Machine-learning estimates, not calculations

{"formula": "silicon", "case": "Co_i-N_i complex", "xc": "ML-estimated HSE06", "binding energy of the pair in charge state +1 [eV]": 0.89}
{"formula": "rhombohedral LaAlO3", "case": "one Si atom in place of a host La atom paired with substitutional Ta on the Al site at nearest-neighbour distance", "xc": "ML-HSE06", "binding energy with the Fermi level at mid-gap [eV]": 0.39}
{"formula": "β-Si3N4", "case": "Zr on the Si sublattice in the first coordination shell of S at a site normally held by N", "xc": "ML-HSE06", "complex binding energy, S_N(-1) + Zr_Si(0) → S_N–Zr_Si(-1) [eV]": 1.45}
{"formula": "alpha-quartz SiO2", "sg": "P3221", "case": "P_Si-Li_i pair", "xc": "estimated HSE06", "binding energy (attraction positive) for P_Si(+1) + Li_i(+1) → P_Si–Li_i(+2) [eV]": -1.33}